Calculated results with some random noise added

m-HfO₂, In-Sr pair (In_Hf–Sr_Hf); approximate HSE06 (remark: the host may rearrange around In_Hf–Sr_Hf(-1)); ε(−/3−) − Ev 1.59 eV